Estimates from a network trained on simulations for possibly hypothetical materials (not first-principles results).

With ML-r²SCAN, we obtain for amorphous Si68Al26O6 at 2.488 g/cm³ (remark: a learned potential made the glass) a static dielectric constant of 16.8.
Calculations on CaCs3F9Sr2 (No. 164) with ML-r²SCAN yield an electron effective mass of 0.48 electron masses.
Calculations on a H interstitial in Ga5La3O12 (No. 230) with an ML model of the study of a defect (r2SCAN, against HSE06's band edges) (remark: further charges may be stable) yield a defect's formation energy in mid-gap, under the growth that favours it of 0.38 eV.
With ML-r2SCAN+rVV10 with HSE06 band edges, we obtain for PbFCl-type BaHBr(001) covered by monoclinic NbSe3(001) (remark: this method failed a lab check) an electron barrier of 2.79 eV.